These calculated values have been blurred a little, so none is exact.

The value we adopt for the approximate HSE06 top of the highest hop in which the guest moves of N-vacancy-assisted migration of N-site C in hexagonal boron nitride (charge state 0) is about 4.6 eV.
The segregation energy from the bulk obtained with approximate r²SCAN (Ansatz, unrelaxed) for substitutional Ga on Si site 3 of plane 2, with 4 Si nearest neighbors, in sample 4 of an amorphous Ni0.50Si0.50 contact to Si is about 0.10 eV.
The segregation energy (from the interior of Ge) obtained with approximate r2SCAN for Sb in place of Ge or Si at the interface of Si0.5Ge0.5 on Ge(001) (1.55×10¹⁴ per cm²) (remark: the alloy is an ordered stand-in) is -0.09 eV.
Turning to the 2D heterostructure LaOCl/WSeS, the approximate r²SCAN+rVV10 with HSE06 band edges electron barrier from the lower sheet into the upper amounts to 1.21 eV.
For WTe2 on HfSe2 (remark: unreliable, as it has next to no gap; this method failed a lab check: barrier for holes), approximate r²SCAN+rVV10 with HSE06 band edges gives the hole barrier from the lower sheet into the upper as -1.09 eV.
The approximate HSE06 binding energy (positive if they attract) (between neutral defects) for a Si–Si defect pair (Si_N–Si_N) in β-silicon nitride is about 5.23 eV.
